## Y3Cu2P2Au2 in No. 191
ML-DFT-r2SCAN results
shear wave velocity: 2.4 km s⁻¹

## HfZr3W8 in No. 160
ML-DFT-r2SCAN results
interband contribution to ε2 at 1.25 eV: 31